Calculated results with some random noise added

Task: estimate the approximate HSE06 result for N substituting for O in HfZrO4 (space group Pc) (an ordered alloy).
Answer: +2/+1 ionization level above the VBM 1.7 eV

Task: estimate the approximate HSE06 result for Al on La's site next to Al on La's site in hexagonal La2O3.
Answer: binding energy of the 0 complex 0.41 eV

Task: estimate the approximate HSE06 result for Ge(i) [0] in Al2O3 (space group C2/m) (θ-phase).
Answer: migration energy (along [0 1 0]) 0.13 eV

Q: What does approximate HSE06 give for the interstitial Co atom, q = +1 in GaN (space group P63mc) (wurtzite, unpaired electrons: 2)?
A: The energy barrier for diffusion (excluding formation) (within the (0 0 1) plane) is 1.5 eV.

Task: estimate the approximate HSE06 result for a Sn atom occupying a Si site paired with a C_i interstitial in silicon.
Answer: fixed-charge binding energy (q = 0) 0.22 eV

Q: What does approximate HSE06 give for a H_i interstitial next to an O interstitial in InGaZnO4 (space group P2/m) (an ordered alloy)?
A: The ε(+2/+1) above the valence band maximum is 0.39 eV.

Task: estimate the approximate HSE06 result for the nearest-neighbour configuration of an extra H atom between lattice sites and F substituting for O in HfSiO4 (space group I41/amd).
Answer: transition level for +2/0 relative to the VBM 3.9 eV

Task: estimate the approximate HSE06 result for the Ca_Hf-Y_Hf pair in monoclinic HfO2 (remark: the host may rearrange around Ca_Hf–Y_Hf(0); the host may rearrange around Ca_Hf–Y_Hf(-1)).
Answer: transition level above valence band (0/-1) 1.02 eV